compound & symmetry & method & result \\
\hline
ZrAl2 & Fm-3 & ML-r2SCAN & interband imaginary permittivity ε″ at 1 eV 39 \\
FePtSn2 & Pmma & ML-r2SCAN & interband imaginary permittivity ε″ at 0.75 eV 47 \\
Co1 S8 Sc5 & No. 5 & ML-r2SCAN & estimated band gap volume deformation potential 2.0 eV \\
Rb6CdBr8 & R-3 & ML-r2SCAN + spin-orbit coupling & conduction-band spin splitting 0 meV \\